{"compound": "a-P₁₈.₆La₅.₄Si₅Al₂.₅O₆₈.₅", "method": "ML-DFT-r2SCAN", "remark": "a learned potential made the glass", "static dielectric constant ε0": 6.76}
{"compound": "NiYPd6B", "space_group": "F-43m", "system": "(110) surface", "method": "ML-DFT-r2SCAN", "γ_surf [J m-2]": 1.64}
{"compound": "a-Al₁₈.₇Y₉.₉Hf₉.₅O₆₁.₉", "method": "ML-r2SCAN+rVV10", "remark": "a learned potential made the glass", "E [GPa]": 136}
{"compound": "IrCoCr₂USe₆", "space_group": "R3m, #160", "method": "ML-DFT-HSE06", "estimated Eg [eV]": 0.75}